Estimates for ideal, clean interfaces

a TaON(100)/CdF2(110) stack was studied in ML-r2SCAN+rVV10, where its interfacial work of separation equals 1.4 J/m2.

a Ge(100)/Pb2OClF(010) stack was studied in ML-r2SCAN+rVV10, where its interfacial work of separation equals 0.7 J/m2.

a Ti(10-11)/ScGe(111) stack was studied in ML-r2SCAN+rVV10, where its interfacial work of separation equals 3 J/m2.

Within ML-r2SCAN+rVV10, a Cu(111)/GaP(110) stack (remark: this method failed a lab check: work of separation) is found to have an interfacial work of separation of 1.8 J/m2.

Within ML-r2SCAN+rVV10, Pm-3m HoTl(111) on Im-3m Nb(110) is found to have an interfacial work of separation of 2.8 J/m2.

Al(111) in contact with PtSi(011) was studied in ML-r2SCAN+rVV10 (remark: this method has passed no lab check, and failed one on pairs that react), where its interfacial work of separation equals 2.1 J/m2.

a RuAl(100)/LaMg3(110) stack was studied in ML-r2SCAN+rVV10, where its interfacial work of separation equals 4.1 J/m2.

Within ML-r2SCAN+rVV10, a ThP(100)/InN(11-20) stack (remark: this method failed a lab check: work of separation) is found to have an interfacial work of separation of 2.7 J/m2.